Estimates for ideal, clean interfaces

When Pm-3n Nb3Te(111) on P6/mmm NbAu2(10-10) is calculated with ML-predicted r²SCAN+rVV10, the ideal work of separation (W_sep) is 4.6 J m⁻².
When an α-W (100)/tetragonal Zr5Te4 (110) junction is calculated with ML-predicted r²SCAN+rVV10, the ideal work of separation (W_sep) is 2.6 J m⁻².
We ran ML-predicted r²SCAN+rVV10 on P4/nmm PbClF(001) on Pa-3 RuSe2(100) and found that its ideal work of separation (W_sep) is 0.9 J m⁻².
When a cubic potassium hexachloroplatinate (100)/half-Heusler lithium zinc nitride (100) junction is calculated with ML-predicted r²SCAN+rVV10, the ideal work of separation (W_sep) is 0.7 J m⁻².
When a tetragonal TaMoN (001)/orthorhombic calcium chloride (100) junction is calculated with ML-predicted r²SCAN+rVV10 (remark: this method failed a lab check: work of separation), the ideal work of separation (W_sep) is 0.4 J m⁻².
When an orthorhombic YGe3 (001)/tetragonal niobium arsenide (103) junction is calculated with ML-predicted r²SCAN+rVV10, the ideal work of separation (W_sep) is 1.7 J m⁻².
When the yttrium (0001)/dititanium nitride (111) (anti-rutile structure) interface is calculated with ML-predicted r²SCAN+rVV10 (remark: this method has passed no lab check, and failed one on pairs that react), the separation work is 2.5 J m⁻².
We ran ML-predicted r²SCAN+rVV10 on I4/mcm TiSb2(110) on P6/mmm YCu5(10-10) and found that its ideal work of separation (W_sep) is 2.2 J m⁻².
When P63/mmc NbSe2(0001) on P213 FeSi(110) is calculated with ML-predicted r²SCAN+rVV10 (remark: this method failed a lab check: work of separation), the ideal work of separation (W_sep) is 1.1 J m⁻².
When the bismuth (0001)/zinc oxide (11−20) (wurtzite structure) interface is calculated with ML-predicted r²SCAN+rVV10 (remark: this method failed a lab check: a work of adhesion's change between two substrates), the separation work is 0.5 J m⁻².
We ran ML-predicted r²SCAN+rVV10 on a cubic Laves phase YNi2 (110)/tetragonal Nb3Si (100) junction and found that its ideal work of separation (W_sep) is 4.1 J m⁻².
When a CsCl-type NdCd (110)/cubic barium zirconate (110) junction is calculated with ML-predicted r²SCAN+rVV10 (remark: this method failed a lab check: work of separation), the ideal work of separation (W_sep) is 1.3 J m⁻².
When an A15 Nb3Au (100)/antiperovskite K3OI (110) junction is calculated with ML-predicted r²SCAN+rVV10 (remark: this method failed a lab check: work of separation), the ideal work of separation (W_sep) is 0.5 J m⁻².
When a tetragonal zirconium dihydride (112)/fcc platinum (100) junction is calculated with ML-predicted r²SCAN+rVV10, the ideal work of separation (W_sep) is 4.1 J m⁻².
When a trigonal nickel ditelluride (0001)/β-YSF (0001) junction is calculated with ML-predicted r²SCAN+rVV10 (remark: this method failed a lab check: work of separation), the ideal work of separation (W_sep) is 0.3 J m⁻².
We ran ML-predicted r²SCAN+rVV10 on an α-Ta (100)/tetragonal BaNb4O6 (001) junction and found that its ideal work of separation (W_sep) is 2.4 J m⁻².
When a cubic Laves phase YPt2 (111)/cubic iridium (111) junction is calculated with ML-predicted r²SCAN+rVV10, the ideal work of separation (W_sep) is 4.3 J m⁻².
We ran ML-predicted r²SCAN+rVV10 on a rhombohedral RbSmS2 (10-14)/cubic aluminum antimonide (110) junction and found that its ideal work of separation (W_sep) is 0.5 J m⁻².
We ran ML-predicted r²SCAN+rVV10 on a hexagonal titanium (10-11)/orthorhombic Y3Ge5 (011) junction and found that its ideal work of separation (W_sep) is 3.6 J m⁻².
When a cubic aluminum arsenide (110)/tetragonal Sr4P2O (001) junction is calculated with ML-predicted r²SCAN+rVV10, the ideal work of separation (W_sep) is 0.7 J m⁻².
We ran ML-predicted r²SCAN+rVV10 on a D022 NbGa3 (101)/tetragonal zirconia (101) junction (remark: this method failed a lab check: work of separation) and found that its ideal work of separation (W_sep) is 0.9 J m⁻².
When I4/mcm Zr2Ni(211) on Fm-3m HfN(100) is calculated with ML-predicted r²SCAN+rVV10, the ideal work of separation (W_sep) is 2.8 J m⁻².
We ran ML-predicted r²SCAN+rVV10 on a cubic Mo3Ge (100)/tetragonal Ti5Si4 (101) junction and found that its ideal work of separation (W_sep) is 4.2 J m⁻².
When a cubic thorium mononitride (100)/cubic cesium hexachlorostannate (111) junction is calculated with ML-predicted r²SCAN+rVV10 (remark: this method failed a lab check: work of separation), the ideal work of separation (W_sep) is 1.9 J m⁻².
When a hexagonal cobalt (10-11)/hexagonal tungsten diselenide (0001) junction is calculated with ML-predicted r²SCAN+rVV10 (remark: this method failed a lab check: work of separation), the ideal work of separation (W_sep) is 0.9 J m⁻².
We ran ML-predicted r²SCAN+rVV10 on Fm-3m LaMg3(100) on Fm-3m HoS(100) and found that its ideal work of separation (W_sep) is 1.4 J m⁻².
When a hexagonal titanium (0001)/hexagonal tungsten diboride (10-12) junction is calculated with ML-predicted r²SCAN+rVV10, the ideal work of separation (W_sep) is 6 J m⁻².
We ran ML-predicted r²SCAN+rVV10 on Fm-3m Ca(111) on P63/mmc GaS(0001) (remark: this method failed a lab check: work of separation) and found that its ideal work of separation (W_sep) is 0.9 J m⁻².
We ran ML-predicted r²SCAN+rVV10 on a face-centered cubic nickel (100)/C15 PrMg2 (110) junction and found that its ideal work of separation (W_sep) is 3.4 J m⁻².
When a cubic scandium monoselenide (100)/tetragonal strontium tungstate (001) junction is calculated with ML-predicted r²SCAN+rVV10 (remark: this method failed a lab check: work of separation), the ideal work of separation (W_sep) is 1.1 J m⁻².
We ran ML-predicted r²SCAN+rVV10 on a cubic NiMnSb (110)/tetragonal praseodymium oxytelluride (103) junction (remark: this method failed a lab check: work of separation) and found that its ideal work of separation (W_sep) is 1.1 J m⁻².
When an orthorhombic Ir2Si (100)/pyrochlore bismuth iridate (110) junction is calculated with ML-predicted r²SCAN+rVV10, the ideal work of separation (W_sep) is 2.7 J m⁻².